Surrogate-model predictions

estimated r²SCAN+rVV10 predicts that I41/amd YSi2(001) on P42/nmc HgI2(001) (remark: this method failed a lab check: work of separation) has a work of separation of 0.36 J/m².

estimated r²SCAN+rVV10 predicts that a Mo(110) coating on B-terminated CuAl2-type Mo₂B(001) (remark: this method has passed no lab check, and failed one on pairs that react) has a work of separation of 5.39 J/m².

estimated r²SCAN+rVV10 predicts that a bcc Ta(110)/hexagonal ZnO(11-20) stack (remark: this method failed a lab check: work of separation) has a work of separation of 3.04 J/m².

estimated r²SCAN+rVV10 predicts that P-6m2 NbN(10-10) on R-3m NaRhO2(0001) (remark: this method failed a lab check: work of separation) has a work of separation of 0.99 J/m².

estimated r²SCAN+rVV10 predicts that a Pb(001) coating on Sr-terminated orthorhombic perovskite-type SrHfO₃(010) (remark: this method failed a lab check: a work of adhesion's change between two substrates) has a work of separation of 0.6 J/m².

estimated r²SCAN+rVV10 gives an orthorhombic Na₂S₅(011)/cubic Ar(110) stack a work of separation of 0.12 J/m².

estimated r²SCAN+rVV10 predicts that a hexagonal MgTe(10-10)/tetragonal HfO₂(001) stack has a work of separation of 0.69 J/m².

estimated r²SCAN+rVV10 predicts that a cubic LaRu₂(111)/bcc Cr(111) stack has a work of separation of 3.36 J/m².

estimated r²SCAN+rVV10 gives a hexagonal Ta₂AlC(0001)/cubic BP(111)A stack (remark: this method failed a lab check: work of separation) a work of separation of 4.62 J/m².

estimated r²SCAN+rVV10 predicts that Im-3m Fe(100) on Cmc21 Ag5SbS4(110) (remark: this method failed a lab check: work of separation) has a work of separation of 2.38 J/m².

estimated r²SCAN+rVV10 predicts that a fcc Co(110)/β-ThCl₄(101) stack (remark: this method failed a lab check: work of separation) has a work of separation of 0.99 J/m².

estimated r²SCAN+rVV10 predicts that a Ba(110) coating on Si₃N₄(0001) (β-silicon nitride type) (remark: this method failed its lab check) has a work of separation of 2.11 J/m².

estimated r²SCAN+rVV10 predicts that a hexagonal Ti₅Si₃(10-10)/CsCl-type TmTl(100) stack has a work of separation of 3.11 J/m².

estimated r²SCAN+rVV10 gives a cubic DyH₂(111)/rhombohedral AgScO₂(01-12) stack (remark: this method failed a lab check: work of separation) a work of separation of 1.81 J/m².

estimated r²SCAN+rVV10 predicts that a cubic CuI(100)/rhombohedral LaCuO₂(01-12) stack has a work of separation of 0.61 J/m².

estimated r²SCAN+rVV10 gives a tetragonal MnIr(112)/CsCl-type TlCl(100) stack (remark: this method failed a lab check: work of separation) a work of separation of 0.83 J/m².